# ML estimates for possibly hypothetical materials (not simulated directly)

[ML-r2SCAN+rVV10] glassy SiO₂-GeO₂-Y₂O₃ (molar ratio 65.6:26.9:7.5) (remark: a learned potential made the glass): formation energy = -2.8 eV/atom
[ML-r2SCAN+rVV10] glassy Te₄₂Se₃₃Ge₂₅ (remark: a learned potential made the glass): formation energy = 0.0 eV/atom
[ML-r2SCAN+rVV10] glassy Al₀.₈₂Ge₀.₁₈O₀.₇₉N₀.₅₃ (remark: a learned potential made the glass): formation energy = -2.2 eV/atom
[ML-r²SCAN] melt-quenched amorphous Sr₆₂Mo₂₈Ta₁₀ (remark: a learned potential made the glass): formation energy = 0.2 eV/atom
[ML-r2SCAN+rVV10] glassy Y₂O₃-Al₂O₃-HfO₂ (molar ratio 44.3:44.3:11.3) (remark: a learned potential made the glass): formation energy = -3.6 eV/atom
[ML-r2SCAN+rVV10] glassy Si₀.₆₆B₀.₁₈Ta₀.₁₆O₁.₆₅N₀.₂₃ (remark: a learned potential made the glass): formation energy = -2.6 eV/atom
[ML-r²SCAN] melt-quenched amorphous Ni₅₀Fe₃₆Co₁₄ (remark: a learned potential made the glass): formation energy = 0.0 eV/atom
[ML-r2SCAN+rVV10] glassy SiO₂-doped ZrO₂ (15 mol% SiO₂) (remark: a learned potential made the glass): formation energy = -3.6 eV/atom
[ML-r2SCAN+rVV10] glassy TiO₂-La₂O₃-HfO₂ (molar ratio 48.5:18.3:33.1) (remark: a learned potential made the glass): formation energy = -3.6 eV/atom
[ML-r2SCAN+rVV10] glassy Ge₄₄Te₃₇Se₁₉ (remark: a learned potential made the glass): formation energy = 0.0 eV/atom
[ML-r2SCAN+rVV10] amorphous Sn85Zn15 oxide (remark: a learned potential made the glass): formation energy = -1.7 eV/atom
[ML-r2SCAN+rVV10] glassy In₂O₃-ZnO-MgO (molar ratio 35.1:59.5:5.4) (remark: a learned potential made the glass): formation energy = -1.7 eV/atom
[ML-r2SCAN+rVV10] glassy Zr₀.₃₄Hf₀.₂₈Y₀.₁₉Si₀.₁₉O₁.₀₅N₀.₅₇ (remark: a learned potential made the glass): formation energy = -2.9 eV/atom
[ML-r2SCAN+rVV10] glassy HfO₂-Y₂O₃ (molar ratio 69.3:30.7) (remark: a learned potential made the glass): formation energy = -3.8 eV/atom
[ML-r2SCAN+rVV10] glassy Se₄₉Sb₂₇P₂₄ (remark: a learned potential made the glass): formation energy = -0.1 eV/atom
[ML-r²SCAN] amorphous Co58Ta21Zr21 (remark: a learned potential made the glass): formation energy = 0.0 eV/atom
[ML-r2SCAN+rVV10] amorphous Fe49H18N15C18 at 2.290 g/cm³ (remark: a learned potential made the glass): formation energy = 0.3 eV/atom
[ML-r2SCAN+rVV10] amorphous Hf66Si19Ta9La6 oxide (remark: a learned potential made the glass): formation energy = -3.5 eV/atom
[ML-r²SCAN] glassy B₇₀Ta₁₈P₁₂ (remark: a learned potential made the glass): formation energy = -0.1 eV/atom
[ML-r2SCAN+rVV10] glassy Y₂O₃-La₂O₃-SrO (molar ratio 42.1:33.3:24.6) (remark: a learned potential made the glass): formation energy = -3.6 eV/atom
[ML-r2SCAN+rVV10] glassy N₂₀Ti₈₀ (ρ = 3.102 g/cm³) (remark: a learned potential made the glass): formation energy = -0.4 eV/atom
[ML-r2SCAN+rVV10] glassy ZrO₂-La₂O₃-SiO₂ (molar ratio 71.8:17.6:10.6) (remark: a learned potential made the glass): formation energy = -3.7 eV/atom
[ML-r2SCAN+rVV10] glassy WO₃-doped TeO₂ (11 mol% WO₃) (remark: a learned potential made the glass): formation energy = -1.2 eV/atom
[ML-r²SCAN] melt-quenched amorphous Cu₄₅Zr₂₃B₂₂W₁₀ (remark: a learned potential made the glass): formation energy = -0.1 eV/atom